Estimates, from a fitted model

# ML-estimated band-gap energy [eV]; ML-estimated bulk modulus [GPa]; ML-estimated volume per atom [Å³/atom]; ML-estimated shear modulus μ [GPa]
LiBaP₃O₉ | 7.9 51 13.2 29.6
Zn₆Cl₂O₅ | 3.6 77 15.0 28.0
PrP₃Mg₃ | 1.1 61 22 40.1
Sn₀.₀₅Si₀.₉₅S₂ | 3.3 19 24 11.2
BaLa₂Nb₂O₉ | 3.9 100 14.5 57
KMnBe₃Sb₃ | 0.76 39 22 23.2
Cs2Cd0.12Hg5.88S7 | 1.6 37 28 13.4
PbTe0.495O0.055Se0.35S0.1 | 0.38 45 30 24.1
Na2PbP4O12 | 5.0 49 13.1 28.7
TlNaSe₂ | 1.5 25 26 12.6
CdNa2O6Se2 | 4.7 46 14.3 22.9
P6₃/mmc MoSe₁.₉S₀.₁ | 1.5 47 19.9 34.4
ZnInGaS₄ | 3.2 47 22 24.6
Pc Na₂CdSnSe₄ | 2.0 25 29 8.5
MgZn₃Cd₃Ga₂S₁₀ | 3.1 61 22 24.2
WSe0.16S1.84 | 2.0 60 18.0 43.6